Estimates, from a fitted model

For each compound: ML-estimated average atomic volume [Å³]; ML-estimated enthalpy of formation [eV/atom]
Ag4AmSi2 (R-3m) 18.2 -0.26
UOs₄P₁₂ 15.3 -0.63
UFeC6O14 14.8 -1.7
Na₂Th 35 0.12
ThSi₂Rh₂ 16.9 -1.1
ThGa₃ 21 -0.54
NaNpH2TeO7 12.7 -1.9
UFe₂Si₂ 15.1 -0.52
Cs₂ThP₂O₈ 17.8 -3.0
ThIrSi3 17.6 -0.8
Li₄Th₂Te₃O₁₅ 11.7 -2.3
HfUN2 (Pnma) 13.3 -1.8
KAgUSe₃ 27 -1.2
RbNpSiO5 (Pmn21) 16.1 -3.1
Rb₂CaTh₂Mo₆O₂₄ 15.7 -2.5
Th₇Al₁₃ 23 -0.48
CsEr(UO₄)₂ (Pbcn, no. 60) 16.4 -3.3
Li₂ThN₆O₁₈ 12.4 -0.9
K2UP2O9 15.9 -2.8
Li₆Th₂Sn₇ 23 -0.48
ThTlAgSe3 28 -1.1
ThGaPO 19.0 -2.2
Rb2ThNb6Cl15S3 24 -1.7
Rb₂UTe₆Pt₃ (Fmmm, no. 69) 31 -0.74
Pu5Au4Br4 26 -1.3
Pu₃As₄ 23 -1.1
Pu₃Co₄Au₁₃ 17.4 -0.28
U₄Al₂DyH₉O₂₁ 11.6 -2.5
U₅In₄ 25 -0.18
Hf₅Pa₂CdH₆O₅ 11.6 -1.7
ThAuB₄ 11.8 -0.53